Machine-learning estimates, not calculations

We ran ML-predicted r2SCAN+rVV10 on R3̄m KLuS₂ (101̄4) on top of P4/nmm PrOCl (001) and found that its ideal work of separation (W_sep) is 0.6 J/m².
We ran ML-predicted r2SCAN+rVV10 on Pm3̄m TiIr₃ (110) on top of C2/m Ti₈Se₃ (001) and found that its ideal work of separation (W_sep) is 4.8 J/m².